According to ML-HSE06 on a learned potential's paths, Zn migration by the interstitial mechanism in ZnSiP2 (space group I-42d) (charge: 2, path: the easiest) has a migration barrier of 0.4 eV.
At the ML-HSE06 on a learned potential's paths level, interstitial oxygen (O_i) diffusion in C8H24N2O4S (space group #137) (ion charge: -2, path: the easiest) shows a migration barrier of 0.7 eV.
According to ML-r²SCAN on a learned potential's paths, Ti migration by the vacancy mechanism in Li2Ti6O13 (space group C2/m) (charge: 2, path: the easiest) has a migration barrier of 1.6 eV.
According to ML-r²SCAN on a learned potential's paths, interstitial copper (Cu_i) diffusion in Cu2CdSiSe2Ca2 (space group #5) (ion charge: 1, path: the easiest) has a migration barrier of 0.2 eV.